Surrogate-model predictions

ML-r2SCAN+rVV10 predicts that bcc W(110) with a Tl(101̄0) overlayer has a work of separation of 2.19 J/m².
ML-r2SCAN+rVV10 predicts that AlPO₄(0001) with a FeCo(110) overlayer (remark: this method failed a lab check: work of separation) has a work of separation of 1.41 J/m².
ML-r2SCAN+rVV10 gives RuB₂(110) with an YSe(100) overlayer a work of separation of 1.99 J/m².
ML-r2SCAN+rVV10 gives Si(111) with an Ir(100) overlayer (remark: this method failed a lab check: work of separation) a work of separation of 4.62 J/m².